# Predictions of a model fitted to DFT for materials that may not exist

ML-DFT-r2SCAN run on LiDyTe2 (R-3m) finished: mean phonon frequency = 114 cm⁻¹
ML-DFT-r2SCAN run on Li2Sc3Cu3 (Cmcm) finished: spin polarization at the Fermi level = 8 %